Estimated by a model fitted to DFT

At the surrogate DFT-HSE06 level, Arᵢ diffusion in ordered ferroelectric HZO (q=0) shows a migration barrier of 1.53 eV.
According to surrogate DFT-HSE06, the H–Te complex (Hᵢ–Te_O) in wurtzite zinc oxide has a pairing energy (E_F = E_v + E_g/2, positive means attraction) of 0.17 eV.
According to estimated DFT-HSE06, the K–Se complex (Kᵢ–Se_O) in alpha-quartz silica has a pairing energy (Se_O⁰ + Kᵢ⁻¹ ⇌ (Se_O–Kᵢ)⁻¹, positive means attraction) of 0.97 eV.
According to surrogate DFT-HSE06, the Na–Mg complex (Na_Ge–Mg_Ge) in α-quartz germanium dioxide (space group No. 152) (remark: shallow levels aren't counted) has a (+1/0) level relative to the valence band maximum of 1.61 eV.
According to ML-predicted DFT-HSE06, Nb on Ti's site next to interstitial Li in anatase TiO2 (space group I41/amd) has a pairing energy (neutral defects, positive means attraction) of -0.12 eV.
At the surrogate DFT-HSE06 level, Pᵢ diffusion in 4H-silicon carbide (q=0) shows a migration barrier of 1.57 eV.
At the ML-predicted DFT-HSE06 level, the K–B complex (K_Al–B_Al) in wurtzite aluminum nitride shows a pairing energy (B_Al⁰ + K_Al⁻¹ ⇌ (B_Al–K_Al)⁻¹, positive means attraction) of 1.18 eV.
At the ML-estimated DFT-HSE06 level, F on O's site next to Ga on La's site in rhombohedral LaAlO3 (space group R-3c) (remark: shallow levels aren't counted) shows a (+1/−1) level relative to the valence band maximum of 4.4 eV.
According to surrogate DFT-r2SCAN, Ru migration by the interstitial mechanism in HfSiO4 (space group I41/amd) (zircon-type, charge +3) has a migration barrier of 1.47 eV.
At the surrogate DFT-HSE06 level, the C–Hf complex (Cᵢ–Hf_Al) in theta-alumina shows a pairing energy (n-type limit, E_F = E_c, positive means attraction) of 0.93 eV.
According to estimated DFT-HSE06, the Zn–K complex (Zn_In–K_In) in ZB indium phosphide has a pairing energy (neutral defects, positive means attraction) of 0.65 eV.
According to estimated DFT-HSE06, As on O's site next to S on O's site in bixbyite In2O3 (space group Ia-3) has a pairing energy (neutral defects, positive means attraction) of 0.65 eV.